Machine-learning estimates, not calculations

Q: What does ML-predicted hybrid DFT (HSE06) give for Fe on Hf's site next to interstitial F in HfO2 (Pca21) (remark: shallow levels aren't counted)?
A: The (2+/1+) charge transition level above the VBM is 0.3 eV.